Estimates from a network trained on simulations for known or invented materials.

Ti18H24CuSr2O12 (space group P-1) by ML-DFT-HSE06 => estimated band gap Eg 0.05 eV
MgTeO4 (space group P2/c) by ML-GW (G₀W₀@r²SCAN) => estimated band gap Eg 4.58 eV
Sr2Bi3SCl9F2 (space group P1) by ML-DFT-HSE06 => estimated band gap Eg 3.43 eV
Rb18Mn4Co7O29 (space group P-1) by ML-DFT-HSE06 => estimated band gap Eg 2.15 eV
Mg2InGaN2 (space group P4mm) by ML-DFT-HSE06 => estimated band gap Eg 0.00 eV
Mg2Pt3Ge (space group P63/mmc) by ML-DFT-HSE06 => estimated band gap Eg 0.00 eV
La3Al3BC2F5 (space group Pnma) by ML-DFT-HSE06 => estimated band gap Eg 0.59 eV
C16H12CoN2O6 (space group P21/c) by ML-DFT-HSE06 => estimated band gap Eg 3.27 eV
Ba3Cu2 (space group P4/mbm) by ML-DFT-HSE06 => estimated band gap Eg 0.00 eV
Li2ScMn5NiF17 (space group C2/c) by ML-DFT-HSE06 => estimated band gap Eg 4.81 eV
YNi5Si (space group P4/mmm) by ML-DFT-HSE06 => estimated band gap Eg 0.00 eV
MgCoOsO6 (space group P312) by ML-DFT-HSE06 => estimated band gap Eg 1.04 eV